Estimated by a model fitted to DFT

Compound & System & Theory & Remark & Result \\
\hline
m-HfO2 & Al on Hf's site next to interstitial K & ML-predicted HSE06 & shallow levels aren't counted & +1/0 ionization level above the VBM 0.62 eV \\
α-quartz SiO2 & As on Si's site next to Ca on Si's site & ML-predicted HSE06 & shallow levels aren't counted & +2/+1 level, VBM-referenced 0.55 eV \\